# ML estimates for known or invented materials

crystal & symmetry & system & functional & result \\
\hline
Hf3Pt2Ge4 & C2/m & - & ML-r2SCAN & ε″ (interband, 1.25 eV) 28.4 \\
Na2CO2 & C2/m & - & ML-r2SCAN & Fröhlich coupling constant α for electrons 6.5 \\
Ca2Ge2As3P & C2 & at 300 K & ML-r2SCAN & κ_L along c 1.20 W/(m·K) \\
Sc2MoO6 & C2/m & - & ML-r2SCAN & predicted volume deformation potential of the minimum direct band gap -0.69 eV \\